Surrogate-model predictions

formula	system	method	binding energy when E_F lies at the conduction band's bottom [eV]
hafnon, HfSiO4	As on Hf's site next to Ge on Hf's site	surrogate HSE06	-1.02